Neural-network predictions for possibly hypothetical materials

La2SrO4 (C2/c), lanthanum self-interstitial (La_{i}), in the growth that favours it most by ML-r2SCAN with HSE06 band edges (remark: further charges may be stable) -> defect formation energy ΔHD,q (q = 0, EF = EV) 5.1 eV
PaInBa2O6 (Fm-3m), hydrogen at an interstitial site (H_{i}), in the growth that favours it most by ML-r2SCAN with HSE06 band edges (remark: further charges may be stable) -> defect formation energy ΔHD,q (q = 0, EF = EV) 2.7 eV
MoSeS (P-3m1), Se on S's site, in the growth that favours it most by ML-r2SCAN+rVV10 with HSE06 band edges (remark: further charges may be stable) -> defect formation energy ΔHD,q (q = 0, EF = EV) 0.0 eV
Al27As26N (P1), N vacancy, in the growth that favours it most by ML-r2SCAN with HSE06 band edges (remark: further charges may be stable) -> defect formation energy ΔHD,q (q = 0, EF = EV) 1.8 eV
In6S7 (P21/m), N on S's site, in the growth that favours it most by ML-r2SCAN with HSE06 band edges (remark: further charges may be stable) -> defect formation energy ΔHD,q (q = 0, EF = EV) 2.6 eV
BeCu2GeTe3S (Cm), missing beryllium atom (VBe), in the growth that favours it most by ML-r2SCAN+rVV10 with HSE06 band edges (remark: further charges may be stable) -> defect formation energy ΔHD,q (q = 0, EF = EV) 1.0 eV
HgZnS2 (Pmn21), Cu on Hg's site, in the growth that favours it most by ML-r2SCAN with HSE06 band edges (remark: further charges may be stable) -> defect formation energy ΔHD,q (q = 0, EF = EV) 0.5 eV
barium digermanide (Pnma), hydrogen at an interstitial site (H_{i}), in the growth that favours it most by ML-r2SCAN with HSE06 band edges (remark: further charges may be stable) -> defect formation energy ΔHD,q (q = 0, EF = EV) 1.6 eV
Al3YTe6 (P2/m), missing aluminum atom (VAl), in the growth that favours it most by ML-r2SCAN+rVV10 with HSE06 band edges (remark: further charges may be stable) -> defect formation energy ΔHD,q (q = 0, EF = EV) 1.5 eV
In4CdZnTe2S6 (P1), sulfur antisite on the tellurium site (STe), in the growth that favours it most by ML-r2SCAN+rVV10 with HSE06 band edges (remark: further charges may be stable) -> defect formation energy ΔHD,q (q = 0, EF = EV) 0.0 eV
Sr2Si (Pnma), Li on Sr's site, in the growth that favours it most by ML-r2SCAN with HSE06 band edges (remark: further charges may be stable) -> defect formation energy ΔHD,q (q = 0, EF = EV) 1.0 eV
barium magnesium niobate (P-3m1), calcium on the oxygen site (CaO), in the growth that favours it most by ML-r2SCAN with HSE06 band edges (remark: further charges may be stable) -> defect formation energy ΔHD,q (q = 0, EF = EV) 4.7 eV
LiBaP3O9 (P2_12_12_1), chlorine on the oxygen site (ClO), in the growth that favours it most by ML-r2SCAN with HSE06 band edges (remark: further charges may be stable) -> defect formation energy ΔHD,q (q = 0, EF = EV) 2.9 eV
Zr2Ga2O7 (C2/m), gallium antisite on the zirconium site (GaZr), in the growth that favours it most by ML-r2SCAN with HSE06 band edges (remark: further charges may be stable) -> defect formation energy ΔHD,q (q = 0, EF = EV) 2.1 eV
Mg2Cd3TeS4 (I-4m2), N on S's site, in the growth that favours it most by ML-r2SCAN+rVV10 with HSE06 band edges (remark: further charges may be stable) -> defect formation energy ΔHD,q (q = 0, EF = EV) 2.7 eV
SnBa5Te6 (C2/m), antimony on the tin site (SbSn), in the growth that favours it most by ML-r2SCAN+rVV10 with HSE06 band edges (remark: further charges may be stable) -> defect formation energy ΔHD,q (q = 0, EF = EV) 0.9 eV
CaBeTe2 (I-42d), Te vacancy, in the growth that favours it most by ML-r2SCAN+rVV10 with HSE06 band edges (remark: further charges may be stable) -> defect formation energy ΔHD,q (q = 0, EF = EV) 2.7 eV
LaCO (C2/m), F on O's site, in the growth that favours it most by ML-r2SCAN with HSE06 band edges (remark: further charges may be stable) -> defect formation energy ΔHD,q (q = 0, EF = EV) 0.6 eV
Sn9PbO20 (P2/c), fluorine on the oxygen site (FO), in the growth that favours it most by ML-r2SCAN with HSE06 band edges (remark: further charges may be stable) -> defect formation energy ΔHD,q (q = 0, EF = EV) 0.2 eV
zinc-blende magnesium telluride, hydrogen on the tellurium site (HTe), in the growth that favours it most by ML-r2SCAN+rVV10 with HSE06 band edges (remark: further charges may be stable) -> defect formation energy ΔHD,q (q = 0, EF = EV) 2.7 eV
Ag2B2SeS3 (C2), selenium antisite on the boron site (SeB), in the growth that favours it most by ML-r2SCAN with HSE06 band edges (remark: further charges may be stable) -> defect formation energy ΔHD,q (q = 0, EF = EV) 3.1 eV
AlGaAg2Se4 (I-42m), gallium antisite on the aluminum site (GaAl), in the growth that favours it most by ML-r2SCAN with HSE06 band edges (remark: further charges may be stable) -> defect formation energy ΔHD,q (q = 0, EF = EV) 0.0 eV
Ba3Al2N4 (C2/c), Al on Ba's site, in the growth that favours it most by ML-r2SCAN with HSE06 band edges (remark: further charges may be stable) -> defect formation energy ΔHD,q (q = 0, EF = EV) 2.9 eV
SiSnI6 (P2/c), iodine self-interstitial (I_{i}), in the growth that favours it most by ML-r2SCAN+rVV10 with HSE06 band edges (remark: further charges may be stable) -> defect formation energy ΔHD,q (q = 0, EF = EV) 1.5 eV
wurtzite-derived Mg2PN3, hydrogen at an interstitial site (H_{i}), in the growth that favours it most by ML-r2SCAN with HSE06 band edges (remark: further charges may be stable) -> defect formation energy ΔHD,q (q = 0, EF = EV) 3.5 eV
SnTiCa2Ge2O10 (P-1), aluminum on the tin site (AlSn), in the growth that favours it most by ML-r2SCAN with HSE06 band edges (remark: further charges may be stable) -> defect formation energy ΔHD,q (q = 0, EF = EV) 1.7 eV
MgHgSn2As4 (I-4), O on As's site, in the growth that favours it most by ML-r2SCAN+rVV10 with HSE06 band edges (remark: further charges may be stable) -> defect formation energy ΔHD,q (q = 0, EF = EV) 3.0 eV
Cd2TeSe (P3m1), interstitial Se, in the growth that favours it most by ML-r2SCAN+rVV10 with HSE06 band edges (remark: further charges may be stable) -> defect formation energy ΔHD,q (q = 0, EF = EV) 1.6 eV
Li8N2Te (I4_1md), cerium on the lithium site (CeLi), in the growth that favours it most by ML-r2SCAN with HSE06 band edges (remark: further charges may be stable) -> defect formation energy ΔHD,q (q = 0, EF = EV) 5.2 eV
Ga2Cr3P2Se8O8 (P2_1), selenium self-interstitial (Se_{i}), in the growth that favours it most by ML-r2SCAN with HSE06 band edges (remark: further charges may be stable) -> defect formation energy ΔHD,q (q = 0, EF = EV) 1.6 eV
AgCu2PSe4 (I-42m), V on Cu's site, in the growth that favours it most by ML-r2SCAN with HSE06 band edges (remark: further charges may be stable) -> defect formation energy ΔHD,q (q = 0, EF = EV) 2.5 eV
ZnCu2O4 (Pbcm), palladium on the copper site (PdCu), in the growth that favours it most by ML-r2SCAN with HSE06 band edges (remark: further charges may be stable) -> defect formation energy ΔHD,q (q = 0, EF = EV) 1.0 eV